In place of calculations or measurements, all entries below give a machine-learned model's estimate of what the named method would yield. Some random noise has been added.

The ML-HSE functional places the complex binding energy (energy cost of separating the pair) for neutral defects for the ($\mathrm{Ag_{i}}$ + $\mathrm{Bi_{Si}}$) complex in hafnon (hafnium silicate) at 2.39 eV.
ML-r²SCAN work of adhesion (energy per area to part the interface into relaxed surfaces, leaving the impurity where the energy is lower) for Ag(111)/MoB(110) with 8.9 Ti atoms per square nanometre between film and substrate (remark: not checked against measurements): about 2.1 J m⁻².
This section concerns the interface between In(101) and Al-terminated V2AlC(0001) containing Cl at 0.43 monolayer coverage (remark: not checked against measurements), whose relaxed work of separation (cost per unit area of detaching the film, with the impurity on the more favourable face) in ML-r²SCAN is 0.6 J m⁻².
Q: What is the ML-r²SCAN dopant segregation energy for an extra Zr atom between lattice sites sitting between the Cr film and the Si(111) surface (remark: an idealized interface)? A: -3.2 eV.
The sequential binding energy (energy with which the preformed neutral cluster holds one further neutral interstitial) for the vacancy-centred Sb4V cluster in diamond cubic silicon with the Hf interstitial attached, according to ML-HSE, is 1.5 eV.
ML-r²SCAN+rVV10 work of separation (relaxed separated slabs minus the joined interface, per unit area, with the impurity on its preferred side) for an overlayer of Na(110) on polar orthorhombic hafnia-type ZrO2(210) with B impurities at 1.2e15 cm⁻² at the buried interface (remark: this method failed a lab check: a work of adhesion's change between two substrates): about 0.9 J m⁻².
With ML-r²SCAN, the segregation energy (minimum dopant energy over interface sites minus its energy within the semiconductor) for the TiCu2Al/Si(111) heterointerface hosting Be substituting for Si (remark: an idealized interface) is -2.2 eV.
